orthorhombic Mg3TiPd2Pt16 (Pmn2_1, orthorhombic) was studied in ML-r²SCAN, where its modulus of rigidity equals 80 GPa.

Within ML-r²SCAN+rVV10, AgMgInTe3 (C2221) is found to have a formation energy from the elements of -0.5 eV per atom.

Interstitial H in ErMoO4Cl (C2/m) was studied in ML-r²SCAN with HSE06 band edges (remark: further charges may be stable; 4f levels left out), where its (+/0) level relative to the valence band maximum equals 2.6 eV.

trigonal Ba4Nb2O9 (P-3c1, trigonal) was studied in ML-r²SCAN, where its r2SCAN-calculated ε_inf equals 3.9.

Ti2CoPd9 (P4/mmm) was studied in ML-r²SCAN, where its B0 equals 190 GPa.

Within ML-r²SCAN, a (103)-oriented tetragonal SrFe2Si2 surface (I4/mmm, tetragonal) is found to have a surface energy σ of 1.1 J m-2.

Within ML-r²SCAN+U, BaVAs2O8 (P21/c) is found to have an estimated band gap of 2.4 eV.

monoclinic Zn2Mn3O8 (C2/m, monoclinic) was studied in ML-HSE06, where its estimated band gap equals 3.2 eV.

the gallium nitride–amorphous Dy0.9Al0.1O1.5 interface was studied in ML-r²SCAN with hybrid band edges (remark: a learned potential made the glass; this method failed a lab check; 4f levels left out), where its conduction band discontinuity (insulator minus the semiconductor) equals 1.4 eV.

Within ML-r²SCAN+rVV10 with HSE06 band edges, Pa-3 SrN2O6(110) on R-3m TlBiS2(10-14), fit 2 is found to have a valence band lineup (film measured from the substrate) of -4.4 eV.

Within ML-r²SCAN+rVV10 with HSE06 band edges, I-42d CuGaSe2(110) on F-43m InP(110) is found to have a valence band lineup (film measured from the substrate) of 0.3 eV.

Within ML-r²SCAN with HSE06 band edges, an aluminum substitutional on zinc (Al(Zn)) in monoclinic ZnV2O6 (C2/m, monoclinic) (remark: further charges may be stable) is found to have a (+/0) level relative to the valence band maximum of 2.9 eV.

Within ML-r²SCAN+rVV10, a-SnO2-TiO2-PbO (molar ratio 63:26:11) (remark: a learned potential made the glass) is found to have a modulus of elasticity of 107 GPa.

Within ML-r²SCAN on a learned potential's paths, Vac(Pt) migration in monoclinic PtAu2Zn3 (C2/c, monoclinic) (path: the easiest) is found to have a migration energy ΔEm of 1.7 eV.

Within ML-RPBE, the (110) surface of Ca8Ni (Fm-3m) is found to have an E_ads(Cl) from RPBE of -2.9 eV.

A dilute W solute in hexagonal Sb (P6/mmm, hexagonal) was studied in ML-r²SCAN, where its E_sol relative to the pure solute element equals 3.0 eV.